Estimates from a network trained on simulations for known or invented materials

ML-r2SCAN+U run on Ca3 Co1 O4 (space group Cmmm, #65) finished: c-axis hole effective mass = 4.6 m_0
ML-r2SCAN meta-GGA run on BaLa3Gd3NiO12 (space group C2/c) finished: c-axis hole effective mass = 3.1 m_0
ML-r2SCAN meta-GGA run on Ag4 O8 Rh3 Sc1 (space group R-3m, #166) finished: c-axis hole effective mass = 2.64 m_0
ML-r2SCAN meta-GGA run on KH4C2PO6 (space group P21) finished: c-axis hole effective mass = 10.8 m_0
ML-r2SCAN meta-GGA run on Na2O (sodium oxide) (space group P42/mnm, #136) finished: c-axis hole effective mass = 6.0 m_0
ML-r2SCAN meta-GGA run on Ga1 Ir2 Sb1 V2 (space group I-42d, #122) finished: c-axis hole effective mass = 1.24 m_0
ML-r2SCAN meta-GGA run on As5 Li11 Zr1 (space group Cm, #8) finished: c-axis hole effective mass = 0.82 m_0
ML-r2SCAN meta-GGA run on NaBaLuS3 (space group Cmcm) finished: c-axis hole effective mass = 0.84 m_0
ML-r2SCAN meta-GGA run on K4LaMg10As13 (space group C222) finished: c-axis hole effective mass = 1.25 m_0
ML-r2SCAN meta-GGA run on Ca6 Cl1 I2 P3 (space group P-3m1, #164) finished: c-axis hole effective mass = 4.4 m_0
ML-r2SCAN meta-GGA run on Al1 Ba1 Cu2 F11 (space group Fmmm, #69) finished: c-axis hole effective mass = 12.7 m_0
ML-r2SCAN+rVV10 run on F2 O1 Po1 (space group Pnna, #52) finished: c-axis hole effective mass = 2.73 m_0
ML-r2SCAN+U run on Ga1 H1 O2 (space group Cmcm, #63) finished: c-axis hole effective mass = 1.58 m_0
ML-r2SCAN+rVV10 run on KSn3As3 (space group Pnma) finished: c-axis hole effective mass = 0.55 m_0
ML-r2SCAN meta-GGA run on K3 Mo1 O18 Tl2 Y3 Zr3 (space group C2/c, #15) finished: c-axis hole effective mass = 5.5 m_0
ML-r2SCAN meta-GGA run on Ba2 I1 O6 Rb1 (space group R-3, #148) finished: c-axis hole effective mass = 4.8 m_0
ML-r2SCAN+rVV10 run on Br12 Cl5 Cu5 Fr2 Zr2 (space group P-1, #2) finished: c-axis hole effective mass = 12.7 m_0
ML-r2SCAN meta-GGA run on Zr3Pd4Sb4 (space group I-42m) finished: c-axis hole effective mass = 1.08 m_0
ML-r2SCAN+rVV10 run on O1 S2 Zn3 (space group Fdd2, #43) finished: c-axis hole effective mass = 1.27 m_0
ML-r2SCAN+U+rVV10 run on Cs3LiCo2Br8 (space group P-3m1) finished: c-axis hole effective mass = 8.1 m_0
ML-r2SCAN meta-GGA run on NaAcS2 (space group I41/amd) finished: c-axis hole effective mass = 2.40 m_0
ML-r2SCAN+rVV10 run on As2 Ca1 Cd1 Rb2 (space group Ibam, #72) finished: c-axis hole effective mass = 1.29 m_0
ML-r2SCAN meta-GGA run on Cs1 F5 Ge1 (space group Imma, #74) finished: c-axis hole effective mass = 11.4 m_0
ML-r2SCAN+rVV10 run on C4H4N6Te2 (space group C2/c, #15) finished: c-axis hole effective mass = 1.93 m_0
ML-r2SCAN meta-GGA run on K4 O8 Rh3 Sc1 (space group R-3m, #166) finished: c-axis hole effective mass = 4.4 m_0
ML-r2SCAN+rVV10 run on C9H16Se (space group P31, #144) finished: c-axis hole effective mass = 8.8 m_0
ML-r2SCAN+rVV10 run on Ge3 S4 Se2 (space group P3m1, #156) finished: c-axis hole effective mass = 6.1 m_0
ML-r2SCAN meta-GGA run on ordered ZnSi0.5Ge0.5Ag2Se4 (space group P21, #4) finished: c-axis hole effective mass = 1.34 m_0
ML-r2SCAN meta-GGA run on B12 Br1 H12 Na3 (space group R-3, #148) finished: c-axis hole effective mass = 4.8 m_0
ML-r2SCAN+rVV10 run on Ag1 Cl6 Hg2 Li1 (space group R-3, #148) finished: c-axis hole effective mass = 4.2 m_0
ML-r2SCAN meta-GGA run on Ag1 Ca1 F6 Mg1 (space group P42nm, #102) finished: c-axis hole effective mass = 21.0 m_0
ML-r2SCAN+rVV10 run on Al1 P1 Si4 (space group P3m1, #156) finished: c-axis hole effective mass = 1.06 m_0